Output of a DFT surrogate for possibly hypothetical materials (not calculations)

[ML-r2SCAN meta-GGA] Os3Ni on amorphous HfO2 with 7 O/nm² between them (remark: a learned potential made the glass; this method failed a lab check): effective work function = 5.31 eV
[ML-r2SCAN meta-GGA] OsAlSn (Pnma, no. 62): plasma frequency = 3.77 eV
[ML-r2SCAN meta-GGA] ScZr₂Zn (P6₃/mmc, no. 194): estimated bandgap energy = 0.00 eV
[ML-HSE06 hybrid DFT] C₇H₁₃SO₂ (P1, no. 1): estimated bandgap energy = 5.89 eV
[ML-DD-RSH-CAM] stannite silver zinc tin sulfide, samarium dopant on a zinc site (SmZn) (remark: further charges may be stable; 4f levels left out): (+/0) thermodynamic transition level above the valence band edge = 1.70 eV
[ML-r²SCAN, quasi-harmonic to first order] Cs₂NaDyF₆ (Fm3̄m, no. 225): α_V/3 at room temperature (r2SCAN) = 27.9 ppm/°C
[ML-HSE06 hybrid DFT] Cs₃Ti₂GeB₃O₁₂ (F4̄3m, no. 216): high-frequency dielectric constant = 3.30
[ML-r2SCAN meta-GGA] non-crystalline Ge₀.₃₈Sb₀.₃₁Se₀.₃₁ (remark: a learned potential made the glass): ε(0) = 28.0
[ML-r²SCAN+rVV10 with HSE06 band edges] film of rhombohedral SnSb₂Te₄ (0001) on hexagonal LiO (101̄2), lattice match 3: ΔE_v (SnSb₂Te₄ relative to LiO) = 1.81 eV
[ML-r²SCAN+rVV10 with HSE06 band edges] film of tetragonal MnF₂ (101) on cubic KMnF₃ (100): ΔE_v (MnF₂ relative to KMnF₃) = -0.05 eV
[ML-r²SCAN with HSE06 band edges] LaIr5 on GaAs(001) (remark: this method failed a lab check): n-type Schottky barrier = 0.51 eV
[ML-r²SCAN with hybrid band edges] amorphous Si₀.₆B₀.₄N₁.₂–GaN interface (remark: a learned potential made the glass; this method failed a lab check): electron injection barrier = 2.33 eV